Machine-learning estimates for known or invented materials

Bi20Cu8Pt2Li9 (P-3m1) by ML-r²SCAN+rVV10 → formation energy per atom -0.17 eV/atom
AlGa2Ag (Pmm2) by ML-r2SCAN meta-GGA → formation energy per atom 0.07 eV/atom
In3MnU3Ba6O19 (P-1) by ML-r²SCAN+U → formation energy per atom -3.00 eV/atom
HfCrSn2 (Cmcm) by ML-r2SCAN meta-GGA → formation energy per atom -0.07 eV/atom
Co2HoB2 (I4/mmm) by ML-r2SCAN meta-GGA → formation energy per atom -0.57 eV/atom
VRhSe3 (P3m1) by ML-r²SCAN+rVV10 → formation energy per atom -0.67 eV/atom
Hf2YBa3O9 (P-3m1) by ML-r2SCAN meta-GGA → formation energy per atom -3.44 eV/atom
Zn6PtMg2 (P-3m1) by ML-r2SCAN meta-GGA → formation energy per atom -0.25 eV/atom